Estimated by a model fitted to DFT

## Al2O3, S(i) with charge 0, corundum
estimated HSE06 results
migration barrier: 1.53 eV